All values below are estimates from a machine-learned model of what the named method would give, not calculations or measurements. Some random noise has been added.

This section concerns an interstitial Al atom attached to a dopant-vacancy complex of composition Zn3V in diamond cubic Si (Fd-3m), whose incremental binding energy (separate cluster and interstitial minus the combined complex, all neutral) in surrogate DFT-HSE06 is 3.19 eV.
Evaluating the Eb for neutral defects (positive = bound) for Be on Al's site next to interstitial Cl in α-Al2O3 (R-3c) with surrogate DFT-HSE06 gives 4.2 eV.
For the In(101)/zircon-structured ScPO4(100) junction incorporating S at 1.15 monolayer coverage (remark: this method failed a lab check: a work of adhesion's change between two substrates), surrogate r²SCAN+rVV10 gives the relaxed work of separation as 0.60 J/m².
Density functional theory with surrogate DFT-r2SCAN puts the interface segregation energy for substitutional Bi on the Si site located at the Si(111)/Ni3Sn4 boundary (remark: an idealized interface) at -0.88 eV.
As for Zr on Ti's site next to interstitial Al in anatase TiO2 (I41/amd), the binding energy (positive if they attract) (between neutral defects) with surrogate DFT-HSE06 comes out at about 1.0 eV.
The surrogate DFT-HSE06 prediction for the association energy for neutral defects (energy released on pairing) of a Ge_B-Sb_N pair in h-BN is about 1.8 eV.
Going by surrogate DFT-HSE06, the trap binding energy (last interstitial only, all species neutral, positive if trapped) for a vacant site bordered by two Bi in substitutional positions in Si-I with interstitial Cl attached should be 2.95 eV.
